Neural-network predictions for materials that may not exist (not simulated directly).

With ML-r2SCAN+rVV10 with HSE06 band edges, we obtain for N on S's site in SrSb4S7 (R-3c) (in the growth that favours it most) (remark: further charges may be stable) a defect formation energy at the valence band maximum (q = +1) of 2.87 eV.